| Compound | Symmetry | Theory | Electronic part of the relative permittivity (εel) |
|---|---|---|---|
| triclinic LuKHP₃O₁₀ | #2 | ML-HSE | 2.44 |